README: all listed values are machine-learned estimates of what the stated method would give and should not be cited as calculations or measurements. Some random noise has been added.

The short answer is that the ML-estimated HSE06 complex binding energy (sum of the two neutral formation energies minus that of the neutral pair) for one C atom in place of a host Se atom paired with a single Si atom replacing Se at nearest-neighbour distance in monolayer WSe2 is 1.5 eV.
The ML-estimated r2SCAN functional places the relaxed work of separation (cost per unit area of detaching the film, with the impurity on the more favourable face) for Cu(001) on B-ended aluminium diboride-type TaB2(0001) with O at 9.1 atoms per nm² between them (remark: not checked against measurements) at 0.9 J/m².
For a layer of Ag(111) on a substrate of X1 oxyorthosilicate-type La2SiO5(-101) with 4.8 atoms of C per square nanometre sandwiched between them (remark: this method failed a lab check: a work of adhesion's change between two substrates), the relaxed adhesion energy (work per area to split the interface, minimized over which surface keeps the impurity) expected from ML-estimated r2SCAN+rVV10 is 0.4 J/m².
The ML-estimated r2SCAN prediction for the interface segregation energy of S at an interstitial site at the Si(111) face beneath a layer of YGa (remark: an idealized interface) is -4.9 eV.
Within ML-estimated HSE06, the pairwise binding energy for the 1NN complex of the H-on-S substitution with a single Ba atom replacing Mo in bulk 2H-MoS2 (remark: all defects neutral) comes to 2.66 eV.
Our ML-estimated HSE06 estimate of the neutral-pair binding energy (positive when the pair is more stable than its separate neutral parts) for the nearest-neighbour configuration of one P atom in place of a host O atom and F substituting for O in bixbyite Y2O3 is 4.0 eV.
Result for a substitutional Sb atom where Ir2Si meets Ge(111) (remark: an idealized interface), ML-estimated r2SCAN level, dopant segregation energy (best interface site relative to the semiconductor interior, negative if the interface is preferred): -1.3 eV.
The ML-estimated HSE06 complex binding energy (sum of the two neutral formation energies minus that of the neutral pair) for Si substituting for W immediately neighbouring a vacancy left by a missing Se atom in monolayer WSe2 is about 1.3 eV.
Estimated interface segregation energy (referenced to the dopant inside the semiconductor, negative if the best interface site attracts it) for an extra Cr atom between lattice sites at the junction of Ti and Ge(110) (remark: an idealized interface) (ML-estimated r2SCAN): -3.5 eV.
For reference, the ML-estimated r2SCAN segregation energy (final minus initial energy as the dopant leaves the semiconductor interior for the best interface site) for F at an interstitial site where amorphous Sc2O3 meets Si3Ge(001) (remark: an idealized interface; a learned potential made the glass) is about -2.1 eV.
Our ML-estimated r2SCAN estimate of the segregation energy (best interface site versus semiconductor bulk, negative values favour pile-up) for Mn at an interstitial site at the interface of Si(110) with an overlayer of TaV2 (remark: an idealized interface) is -4.7 eV.
The defect-pair binding energy (all species neutral, positive for attraction) for the Sr-on-Si substitution and Cr substituting for Si on neighbouring sites in Si3N4, according to ML-estimated HSE06, is 1.5 eV.
Turning to the W(110)/ζ-Fe2N-type V2C(111) junction incorporating 3/4 ML of S (remark: this method has passed no lab check, and failed one on pairs that react), the ML-estimated r2SCAN+rVV10 relaxed separation energy per unit area amounts to about 2.3 J/m2.
Note that the ML-estimated HSE06 neutral-pair binding energy (positive when the pair is more stable than its separate neutral parts) for a vacancy on the N sublattice in the first coordination shell of one Cr atom in place of a host N atom in Si2N2O is about 1.98 eV.
For reference, the ML-estimated HSE06 pair dissociation energy (energy needed to split the neutral pair into isolated neutral defects) for the nearest-neighbour configuration of the Hf_Ga substitutional defect and a single Hf interstitial in In0.5Ga0.5As, with In and Ga in alternate (001) planes (the real alloy is mostly random) is about 0.44 eV.
